# Predictions of a model fitted to DFT for materials that may not exist (not first-principles results)

crystal  space group  case  theory  remark  result
CsTlSnS3  P-1, #2  neutral missing S atom, S-rich limit  ML-r²SCAN+rVV10  -  ΔE_f 1.45 eV
CaAg2ZrTe4 (010)  I222, #23  -  ML-r2SCAN meta-GGA  -  ionization energy 5.34 eV
Ba2SnSe2S2  P21/m  -  ML-r²SCAN+rVV10  without LO-TO splitting  ω_max(Γ) 374 cm-1
TiNb3O8 (100)  P-4m2, #115  -  ML-r2SCAN meta-GGA  -  specific surface energy 0.99 J/m^2
CaRu2B2C (118)  I4/mmm, #139  -  ML-r2SCAN meta-GGA  -  E_vac − E_F 3.73 eV
VCu5AgBe3  P4mm, #99  -  ML-r2SCAN meta-GGA  -  bulk modulus B_0 144 GPa
Re2RuAs6 (310)  Cmcm, #63  -  ML-r2SCAN meta-GGA  -  E_vac − E_F 4.86 eV
SiAs2Se5  P21/m, #11  temperature: 300  ML-r²SCAN+rVV10  -  r2SCAN-BTE orientationally averaged lattice thermal conductivity at 300 K in the isotopically pure limit 0.97 W/(m K)